Surrogate-model predictions

{"formula": "gallium arsenide (GaAs)", "case": "silver–carbon complex (Ag_Ga–C_As)", "xc": "ML-estimated hybrid DFT (HSE06)", "binding energy of the complex (positive means attraction) for Ag_Ga (q = -1) + C_As (q = -1) ⇌ (Ag_Ga–C_As) (q = -2) [eV]": -0.26}
{"formula": "alumina (Al2O3)", "sg": "R-3c, #167", "case": "vacancy-mediated phosphorus diffusion on the oxygen sublattice, corundum, charge state 0", "xc": "estimated hybrid DFT (HSE06)", "migration barrier [eV]": 3.85}
{"formula": "hexagonal lanthanum oxide", "case": "vacancy–chlorine complex (Va_O–Cl_i)", "xc": "estimated hybrid DFT (HSE06)", "remark": "shallow levels aren't counted", "(0/-1) CTL above the VBM [eV]": 4.47}
{"formula": "wurtzite GaN", "sg": "P63mc", "case": "F on N's site next to interstitial C", "xc": "ML-predicted hybrid DFT (HSE06)", "binding energy of the complex (positive means attraction) for F_N (q = +1) + C_i (q = 0) ⇌ (F_N–C_i) (q = +1) [eV]": 2.34}